compound & space group & functional & energy separation to the next conduction band of the same spin [eV] \\
\hline
Mo$_{2}$Ti$_{2}$NaO$_{10}$H$_{3}$ & C2/m & ML-r2SCAN+U & 0.03 \\
Er$_{8}$MnZn$_{3}$O$_{16}$ & P$\bar{4}$m2 & ML-r2SCAN+U & 1.27 \\
CrCaKF$_{6}$ & P$\bar{3}$1c & ML-r2SCAN+U & 0.00 \\
CoMgRh4S8 & P-1 & ML-r²SCAN & 0.12 \\
CrFeGd$_{2}$O$_{6}$ & R3 & ML-r2SCAN+U & 0.05 \\
MnSr$_{6}$B$_{2}$P$_{9}$O$_{36}$ & Cm & ML-r2SCAN+U & 0.91 \\
MnCaCs$_{2}$F$_{6}$ & Fm$\bar{3}$m & ML-r2SCAN+U & 0.61 \\
Mn$_{12}$Zr$_{2}$La$_{8}$Ge$_{3}$Se$_{30}$O$_{8}$ & Pm & ML-r2SCAN+U & 0.06 \\
CaNiS$_{2}$O$_{8}$ & P2/c & ML-r²SCAN & 0.01 \\
Cs2Mn2PaO6 & I41/amd & ML-r2SCAN+U & 0.46 \\
Mn$_{3}$CaK$_{2}$F$_{14}$ & C2/c & ML-r²SCAN & 0.01 \\
PtCoTe$_{2}$O$_{6}$ & C2 & ML-r2SCAN+U & 0.20 \\
C$_{6}$H$_{6}$I$_{2}$CuN$_{4}$ & P2$_{1}$/c & ML-r2SCAN+rVV10 & 0.00 \\
ZrMnCu$_{2}$S$_{4}$ & I$\bar{4}$2m & ML-r²SCAN & 0.09 \\
GaCuPb$_{2}$O$_{4}$ & P2$_{1}$/c & ML-r2SCAN+U & 0.20 \\
NiTiF6 & P-31c & ML-r2SCAN+U & 0.00 \\
MnMoCl$_{6}$ & C2/m & ML-r2SCAN+U+rVV10 & 1.12 \\
MgTiV2O8 & P-1 & ML-r2SCAN+U & 0.04 \\
K3SrNi2F9 & P-42m & ML-r2SCAN+U & 0.02 \\
FeSi$_{2}$P$_{4}$ & P$\bar{1}$ & ML-r2SCAN+rVV10 & 0.11 \\
HfMnF$_{6}$ & R$\bar{3}$ & ML-r2SCAN+U & 0.27 \\
Mg2CoF6 & R3 & ML-r2SCAN+U & 1.10 \\
TlRaCrF6 & P312 & ML-r2SCAN+U & 0.17 \\
C$_{4}$H$_{6}$MnN$_{6}$O$_{3}$ & P2$_{1}$/c & ML-r2SCAN+rVV10 & 0.01 \\
MnCs$_{3}$Cl$_{7}$ & P4/mbm & ML-r2SCAN+U+rVV10 & 0.01 \\
orthorhombic MoF$_{6}$ & - & ML-r2SCAN+rVV10 & 0.00 \\
Li6NbHgIrO9 & C2 & ML-r²SCAN & 0.09 \\
ReSrBr$_{6}$ & C2/m & ML-r2SCAN+rVV10 & 0.06 \\
MnHgK$_{2}$Cl$_{6}$ & Fm$\bar{3}$m & ML-r2SCAN+U+rVV10 & 1.78 \\
CoMg$_{6}$Na$_{9}$K$_{9}$Br$_{32}$ & R$\bar{3}$m & ML-r2SCAN+U+rVV10 & 0.71 \\
Ba5Mn5F14 & Ama2 & ML-r2SCAN+U & 0.46 \\
InCoAgTe$_{3}$ & Cm & ML-r2SCAN+rVV10 & 0.15 \\